* cubic TaC(100)/orthorhombic GeAsSe(001) interface: ML-r2SCAN+rVV10 with HSE06 band edges (remark: this method failed a lab check) electron barrier 0.56 eV
* cubic HfRu(110)/monoclinic La2SiO5(10-1) interface, fit 2: ML-r2SCAN+rVV10 with HSE06 band edges (remark: this method failed a lab check) electron barrier 1.96 eV